Learned estimates of DFT results for real and hypothetical materials

rhombohedral In₁₄FeCo₈Pt₇ [R3̄m] by ML-r2SCAN -> modulus of elasticity in shear 48.1 GPa
orthorhombic Mg₃Ti₇N₁₀ [Pnnm], (101) face by ML-RPBE -> E_ads(H) from RPBE -0.10 eV
Lu₃Pd/a-Al₂O₃ by ML-r2SCAN (remark: a learned potential made the glass; this method failed a lab check) -> eWF 3.39 eV
rhombohedral ordered GeS₀.₅Se₀.₅ [R3m], vacancy on the Ge sublattice (V_Ge), in the growth limit that most favours this defect by ML-r2SCAN+rVV10 with HSE06 band edges (remark: further charges may be stable) -> formation energy with the Fermi level at midgap -0.40 eV